Machine-learning estimates, not calculations

| Compound | Space group | Case | Method | Result |
|---|---|---|---|---|
| anatase TiO2 | I41/amd | Te on O's site next to Y on Ti's site | ML-predicted HSE06 | binding energy (Te_O^{×} + Y_Ti′ → (Te_O-Y_Ti)′, energy cost of separating the pair) 0.07 eV |
| zincite (zinc oxide) | - | Zn-site La adjacent to Zn-site Ga | estimated HSE06 | binding energy (Ga_Zn^{•} + La_Zn^{•} → (Ga_Zn-La_Zn)^{••}, energy cost of separating the pair) -0.39 eV |
| 4H-silicon carbide | - | C-site F adjacent to C-site Cl | ML-predicted HSE06 | binding energy (Cl_C^{•} + F_C^{•} → (Cl_C-F_C)^{••}, energy cost of separating the pair) 1.2 eV |
| hexagonal lanthanum oxide | - | O-site N adjacent to La-site Mn | ML-estimated HSE06 | binding energy (Mn_La′′ + N_O′ → (Mn_La-N_O)′′′, energy cost of separating the pair) 0.04 eV |
| wurtzite AlN | P63mc | Ca on Al's site next to Mn on Al's site | estimated HSE06 | binding energy (Ca_Al′ + Mn_Al^{•} → (Ca_Al-Mn_Al)^{×}, energy cost of separating the pair) 0.84 eV |
| ceria (CeO2) | Fm-3m | interstitial H next to interstitial Ni | ML-predicted HSE06 | binding energy (H_i^{•} + Ni_i^{••} → (H_i-Ni_i)^{•••}, energy cost of separating the pair) 0.07 eV |
| beta-silicon nitride | - | Si-site Zr adjacent to Si-site Ga | ML-predicted HSE06 | binding energy (Ga_Si′ + Zr_Si′′ → (Ga_Si-Zr_Si)′′′, energy cost of separating the pair) -0.98 eV |
| alpha-quartz SiO2 | P3221 | Be on Si's site next to Ca on Si's site | ML-estimated HSE06 | binding energy (Be_Si′′ + Ca_Si′′ → (Be_Si-Ca_Si)′′′′, energy cost of separating the pair) -2.41 eV |
| wurtzite GaN | P63mc | Ti on Ga's site next to interstitial C | ML-predicted HSE06 | binding energy (Ti_Ga^{×} + C_i^{×} → (Ti_Ga-C_i)^{×}, energy cost of separating the pair) 1.34 eV |
| diamond cubic silicon | - | Mn interstitial adjacent to a Pt substitutional | ML-HSE06 | binding energy (Pt_Si′ + Mn_i^{×} → (Pt_Si-Mn_i)′, energy cost of separating the pair) 1.46 eV |
| zinc-blende InP | F-43m | Cu on In's site next to Mg on In's site | ML-HSE06 | binding energy (EF at midgap, energy cost of separating the pair) -0.35 eV |
| tetragonal SrTiO3 | I4/mcm | B on Sr's site next to F on O's site | estimated HSE06 | binding energy (neutral defects, energy cost of separating the pair) 0.4 eV |
| h-BN | P63/mmc | Li on B's site next to Mn on B's site | ML-predicted HSE06 | binding energy (Li_B^{×} + Mn_B^{•} → (Li_B-Mn_B)^{•}, energy cost of separating the pair) 2.32 eV |
| tetragonal hafnium silicate | I41/amd | Hf-site Y adjacent to Si-site Re | ML-predicted HSE06 | binding energy (Re_Si′′′ + Y_Hf′ → (Re_Si-Y_Hf)′′′′, energy cost of separating the pair) -0.77 eV |
| monoclinic HZO | Pc | K interstitial adjacent to O-site F, chemically ordered alloy | ML-HSE06 | binding energy (F_O^{•} + K_i^{•} → (F_O-K_i)^{••}, energy cost of separating the pair) -0.09 eV |
| cubic carbon | Fd-3m | Sr substitutional adjacent to a Be substitutional | estimated HSE06 | binding energy (Be_C^{×} + Sr_C^{•} → (Be_C-Sr_C)^{•}, energy cost of separating the pair) 6.92 eV |